Surrogate-model predictions

* MgPd(110)/AgAlTe2(101): estimated r2SCAN+rVV10 (remark: this method failed a lab check: work of separation) work of separation 1.2 J/m²
* cubic CdSe(110)/AlNbO4(110): estimated r2SCAN+rVV10 work of separation 0.7 J/m²
* V2C(111)/ZrTe3(10-1): estimated r2SCAN+rVV10 work of separation 2.6 J/m²
* Cu(110)/Cu2CdSnS4(103): estimated r2SCAN+rVV10 (remark: this method failed a lab check: work of separation) work of separation 1.8 J/m²
* InTe(111)/HfB12(100): estimated r2SCAN+rVV10 work of separation 1.5 J/m²
* Co2Si(001)/Cu2SnTe3(010): estimated r2SCAN+rVV10 work of separation 2.1 J/m²
* P63/mmc Hf(0001) on P6/mmm YCu5(11-21): estimated r2SCAN+rVV10 work of separation 3.5 J/m²
* Nb4O5(201)/MoSe2(0001): estimated r2SCAN+rVV10 (remark: this method failed a lab check: work of separation) work of separation 0.8 J/m²
* TiSi2(001) (Fddd)/CdO(100): estimated r2SCAN+rVV10 (remark: this method failed a lab check: work of separation) work of separation 1.8 J/m²
* In(001)/ZrNi3(10-11): estimated r2SCAN+rVV10 work of separation 3.2 J/m²
* NbAs(001)/SnSe2(0001): estimated r2SCAN+rVV10 (remark: this method failed a lab check: work of separation) work of separation 3.4 J/m²
* Hf2Si(101)/ThNi2(10-11): estimated r2SCAN+rVV10 work of separation 3.4 J/m²
* VP(10-10)/Au(110): estimated r2SCAN+rVV10 work of separation 2.1 J/m²
* Pm-3m Ti3AlN(110) on P6/mmm SrPd5(10-10): estimated r2SCAN+rVV10 work of separation 5.5 J/m²
* NbRh3(111)/AcH2(111): estimated r2SCAN+rVV10 work of separation 2.7 J/m²
* NiAs(10-11)/BaGeO3(001): estimated r2SCAN+rVV10 (remark: this method failed a lab check: work of separation) work of separation 1 J/m²
* Pm-3m CoGa(110) on R3m GeTe(11-20): estimated r2SCAN+rVV10 (remark: this method failed a lab check: work of separation) work of separation 1.6 J/m²
* Rh(001) on TaN-ended Ta2N(11−21) (ε-Fe2N structure): estimated r2SCAN+rVV10 (remark: this method has passed no lab check, and failed one on pairs that react) work of separation 5.7 J/m²
* YOF(0001)/Si(100): estimated r2SCAN+rVV10 work of separation 0.7 J/m²
* Ag(100)/NdPt2(100): estimated r2SCAN+rVV10 work of separation 2.3 J/m²
* Bi(0001)/Tl(0001): estimated r2SCAN+rVV10 work of separation 0.6 J/m²
* TmMg(110)/NbRuSb(100): estimated r2SCAN+rVV10 (remark: this method failed a lab check: work of separation) work of separation 2.8 J/m²